Values estimated by a neural network for real and hypothetical materials:

Task: estimate the ML-r2SCAN result for Zr2Ge3 (space group No. 63).
Answer: elastic constant C11 206 GPa

Q: What does ML-r2SCAN+rVV10 and r2SCAN give for Nb2VAg9Se4S8 (space group No. 215)?
A: The elastic constant C11 is 46 GPa.

Q: What does ML-r2SCAN+U give for VFe6O8F8 (space group P-1)?
A: The elastic constant C11 is 194 GPa.

Q: What does ML-r2SCAN+rVV10 give for C14H12AgFe4O4 (space group P21/c)?
A: The elastic constant C11 is 55 GPa.

Task: estimate the ML-r2SCAN result for BaEu2Mg (space group I4/mmm).
Answer: elastic constant C11 29 GPa

Q: What does ML-r2SCAN give for Cs2PtSn3 (space group No. 189)?
A: The elastic constant C11 is 28 GPa.

Task: estimate the ML-r2SCAN result for La2Mg4RuAg (space group No. 38).
Answer: elastic constant C11 69 GPa

Q: What does ML-r2SCAN give for Mg2Mn3W (space group No. 194)?
A: The elastic constant C11 is 169 GPa.

Task: estimate the ML-r2SCAN+rVV10 result for Pb2Sr2Bi2Se (space group No. 139).
Answer: elastic constant C11 83 GPa

Task: estimate the ML-r2SCAN result for TbGe2Ga4 (space group No. 139).
Answer: elastic constant C11 128 GPa

Task: estimate the ML-r2SCAN result for MnPd (space group F-43m).
Answer: elastic constant C11 164 GPa

Task: estimate the ML-r2SCAN result for CaY2O4 (space group No. 146).
Answer: elastic constant C11 210 GPa

Task: estimate the ML-r2SCAN result for La3Mn3Cu2NiGe6 (space group No. 119).
Answer: elastic constant C11 173 GPa

Q: What does ML-r2SCAN+rVV10 give for Rb3ZnIn2Ga2Cl13 (space group P-1)?
A: The elastic constant C11 is 24 GPa.

Task: estimate the ML-r2SCAN result for Ca2Au3CuGe4 (space group No. 115).
Answer: elastic constant C11 110 GPa

Task: estimate the ML-r2SCAN+U result for AlIrSc2O6 (space group No. 65).
Answer: elastic constant C11 398 GPa